Estimates for ideal, clean interfaces

When TiSe<sub>2</sub>(0001) (P-3m1)/InPO<sub>4</sub>(112) (Cmcm) is calculated with estimated r2SCAN+rVV10 (remark: this method failed a lab check: work of separation), the work of separation is 0.24 J/m².
We ran estimated r2SCAN+rVV10 on P4/mbm YB4(001) on Fm-3m TaN(100) and found that its work of separation is 2.26 J/m².
When TaB(001) (Cmcm)/TaN(11-20) (P-6m2) is calculated with estimated r2SCAN+rVV10, the work of separation is 3.83 J/m².
When Cu<sub>2</sub>O(110) (Pn-3m)/GeO<sub>2</sub>(110) (P4<sub>2</sub>/mnm) is calculated with estimated r2SCAN+rVV10, the work of separation is 1.03 J/m².
We ran estimated r2SCAN+rVV10 on Cmcm CaAg(010) on Fd-3m Ge(111) (remark: this method failed a lab check: work of separation) and found that its work of separation is 1.86 J/m².
We ran estimated r2SCAN+rVV10 on P63/mmc Na3P(10-10) on R-3m Bi2Te2S(0001) and found that its work of separation is 0.41 J/m².
When IrF<sub>3</sub>(0001) (R-3c)/ScAlN<sub>2</sub>(010) (Pmc2<sub>1</sub>) [wurtzite (10-10)] is calculated with estimated r2SCAN+rVV10, the work of separation is 3.06 J/m².
When BaMoO<sub>3</sub>(100) (Pm-3m)/Sb<sub>2</sub>Se<sub>3</sub>(101) (Pnma) is calculated with estimated r2SCAN+rVV10 (remark: this method failed a lab check: work of separation), the work of separation is 0.83 J/m².
We ran estimated r2SCAN+rVV10 on a Be(0001) coating on PbO(001) (litharge type) (remark: this method failed a lab check: a work of adhesion's change between two substrates) and found that its work of separation is 0.41 J/m².
When I4/mmm TaNi2(001) on Pm-3m TbMg(110) is calculated with estimated r2SCAN+rVV10, the work of separation is 3.35 J/m².
When ZrIr<sub>3</sub>(111) (Pm-3m)/NbGa<sub>3</sub>(101) (I4/mmm) is calculated with estimated r2SCAN+rVV10, the work of separation is 4.18 J/m².
We ran estimated r2SCAN+rVV10 on ZrSe<sub>3</sub>(001) (P2<sub>1</sub>/m)/Ca<sub>2</sub>Nb<sub>2</sub>O<sub>7</sub>(110) (Fd-3m) and found that its work of separation is 0.28 J/m².
We ran estimated r2SCAN+rVV10 on Pmmn RuB2(100) on P-3m1 NiTe2(0001) and found that its work of separation is 1.57 J/m².
We ran estimated r2SCAN+rVV10 on WN(0001) (P-6m2)/Pd<sub>2</sub>B(101) (Pnnm) and found that its work of separation is 4.97 J/m².
When a Cu<sub>3</sub>Au(111) coating on B-terminated ScB<sub>2</sub>(0001) (aluminium diboride type) is calculated with estimated r2SCAN+rVV10 (remark: this method has passed no lab check, and failed one on pairs that react), the work of separation is 3.83 J/m².
When YPd<sub>3</sub>(111) (Pm-3m)/Ba<sub>3</sub>In<sub>2</sub>O<sub>6</sub>(001) (I4/mmm) is calculated with estimated r2SCAN+rVV10 (remark: this method failed a lab check: work of separation), the work of separation is 1.41 J/m².
We ran estimated r2SCAN+rVV10 on R-3 Mo3Te4(11-20) on P63/mmc PtSb(10-10) and found that its work of separation is 0.66 J/m².
We ran estimated r2SCAN+rVV10 on I4/mmm MoSi2(001) on I-42d CdSiAs2(110) (remark: this method failed a lab check: work of separation) and found that its work of separation is 1.36 J/m².
We ran estimated r2SCAN+rVV10 on NbN(10-10) (P-6m2)/AuSn(10-11) (P6<sub>3</sub>/mmc) and found that its work of separation is 1.27 J/m².
When Ca(110) (Fm-3m)/Ga<sub>2</sub>AsP(100) (P-4m2) [zincblende (110)] is calculated with estimated r2SCAN+rVV10 (remark: this method failed a lab check: work of separation), the work of separation is 2.32 J/m².
When Ba<sub>2</sub>Nb<sub>5</sub>O<sub>9</sub>(001) (P4/mmm)/SnO<sub>2</sub>(110) (P4<sub>2</sub>/mnm) is calculated with estimated r2SCAN+rVV10 (remark: this method failed a lab check: work of separation), the work of separation is 1.85 J/m².
We ran estimated r2SCAN+rVV10 on Fm-3m Au(111) on Pa-3 RuTe2(111) (remark: this method failed a lab check: work of separation) and found that its work of separation is 1.57 J/m².
When Hf<sub>3</sub>Si<sub>2</sub>(100) (P4/mbm)/Si<sub>3</sub>Ge(112) (P-4m2) [diamond structure (110)] is calculated with estimated r2SCAN+rVV10 (remark: this method failed a lab check: work of separation), the work of separation is 3.18 J/m².
When SrTiN<sub>2</sub>(001) (P4/nmm)/La<sub>3</sub>TaO<sub>7</sub>(100) (Cmcm) is calculated with estimated r2SCAN+rVV10, the work of separation is 0.97 J/m².
When CoAl(110) on Ta2O5(100) (B-type pentoxide structure) is calculated with estimated r2SCAN+rVV10 (remark: this method failed a lab check: a work of adhesion's change between two substrates), the work of separation is 1.24 J/m².
When Ba<sub>3</sub>P<sub>2</sub>O<sub>8</sub>(0001) (R-3m)/Bi<sub>2</sub>Te<sub>3</sub>(0001) (R-3m) is calculated with estimated r2SCAN+rVV10, the work of separation is 0.24 J/m².
When BaF<sub>2</sub>(111) (Fm-3m)/Rb<sub>2</sub>Se<sub>3</sub>(110) (Cmc2<sub>1</sub>) is calculated with estimated r2SCAN+rVV10, the work of separation is 0.29 J/m².
We ran estimated r2SCAN+rVV10 on Pnma TiB(101) on P6/mmm BaAg5(0001) and found that its work of separation is 2.65 J/m².
When Ca(100) (Fm-3m)/SrCaGe(001) (Pnma) is calculated with estimated r2SCAN+rVV10 (remark: this method failed a lab check: work of separation), the work of separation is 0.88 J/m².
We ran estimated r2SCAN+rVV10 on P4/mmm CuAu(001) on I-42d AgInSe2(110) (remark: this method failed a lab check: work of separation) and found that its work of separation is 1.73 J/m².
We ran estimated r2SCAN+rVV10 on a Li(110) coating on TiSi-terminated Ti<sub>5</sub>Si<sub>3</sub>(0001) (Mn5Si3 type) (remark: this method has passed no lab check, and failed one on pairs that react) and found that its work of separation is 1.79 J/m².
We ran estimated r2SCAN+rVV10 on ThTe(110) (Pm-3m)/ZrTe<sub>2</sub>(0001) (P-3m1) and found that its work of separation is 1.02 J/m².